Estimates, from a fitted model

For each compound: ML-estimated volume per atom [Å³ per atom]; ML-estimated Young's modulus [GPa]; ML-estimated formation enthalpy per atom [eV/at.]; ML-estimated melting point T_m [K]
NaSc₀.₆Bi₀.₄Se₂ is 24.5 63 -1.30 1304
GaErO₃ is 11.82 224 -3.14 2126
AuBiNi is 18.38 83 -0.02 981
CoLiC₄O₄ is 16.15 31.0 -0.88 852
ZnV₂P₂O₉ is 11.11 158 -2.50 1496
Rb₂SbSO₄F₃ is 17.68 25.2 -2.17 686
NH₇AsC₃O₂F₆ is 10.40 14.2 -1.09 293
Fe₃Ga₂Tm₃Si is 17.51 145 -0.55 1509
InTi₃Rb₂C₃ is 18.90 107 -0.45 1717
Te₇H₈CrBrO₃ is 19.39 21.6 -0.51 577
OTiIr₂ is 12.38 280 -1.20 2081
Hg₃₃GdBa₉ is 27.3 39.3 -0.44 855
H4C6SeCl2 is 13.63 11.8 0.03 451
Ba3Bi4S9 is 27.8 56 -1.13 1300
PtLa₂CaO₆ is 13.67 151 -2.84 2251
NiBi₂O₃F₂ is 13.56 100 -1.69 1289